Machine-learning estimates, not calculations

Compound & Method & Remark & Interfacial work of separation [J m⁻²] \\
\hline
stannite Cu$_{2}$CdSnTe$_{4}$(001) covered by L12 ScRh$_{3}$(100) & ML-predicted r2SCAN+rVV10 & this method failed a lab check: work of separation & 2.56 \\
Im-3m Na(100) on F-43m BN(100) & ML-predicted r2SCAN+rVV10 & this method failed a lab check: work of separation & 1.72 \\
P63/mmc Ti2AlN(0001) on I4/mcm Ta2B(101) & ML-predicted r2SCAN+rVV10 & - & 4.64 \\
interface between Li(110) and α-MoB-type WB(110) & ML-predicted r2SCAN+rVV10 & this method has passed no lab check, and failed one on pairs that react & 2.47 \\